Task: estimate the ML model of a dielectric-dependent hybrid + SOC result for AgSbO3/Sr0.5Pb0.5TiO3 on BiGa0.75In0.25O3(001) (remark: this method failed a lab check).
Answer: electron barrier from the first layer into the second 2.0 eV

Q: What does ML-r2SCAN give for BiPt₄Sr₂Sb₃ (space group P4̄m2)?
A: The formation energy is -0.8 eV/atom.

Task: estimate the ML-r2SCAN result for TiMnNiGe2 (space group I-4m2).
Answer: bulk modulus 128 GPa

Task: estimate the ML-r²SCAN with HSE06 band edges result for a N dopant on a S site in CuLa₃SiS₇ (space group P6₃) (remark: further charges may be stable).
Answer: transition level above valence band (0/-1) 0.7 eV

Q: What does ML-r²SCAN+U give for CrAlTlF₆ (space group C2) (remark: without LO-TO splitting)?
A: The highest zone-center phonon is 602 cm-1.

Task: estimate the ML-r2SCAN result for FePt on amorphous ZrO2 (remark: a learned potential made the glass; this method failed a lab check).
Answer: effective work function 4.7 eV

Task: estimate the ML-r2SCAN result for Ca₂Zn₄Ge₃PtRh (space group I4̄m2).
Answer: shear modulus 32 GPa

Q: What does ML-r²SCAN+rVV10 give for amorphous Ta86Ti7Hf7 oxide (remark: a learned potential made the glass)?
A: The formation energy is -3.1 eV/atom.

Task: estimate the ML-r2SCAN result for BaInTeIrO7 (space group Fdd2).
Answer: bulk modulus 111 GPa

Q: What does an ML model of an optimally tuned hybrid with spin-orbit coupling give for ReHfCsN₄ (space group R3̄m)?
A: The estimated band gap is 3.2 eV.

Task: estimate the ML-HSE06 result for InCs₃O₃ (space group C2/m).
Answer: electronic permittivity 3.2

Task: estimate the ML-HSE06 result for HfY₂CaSe₆ (space group C2).
Answer: electronic permittivity 6.3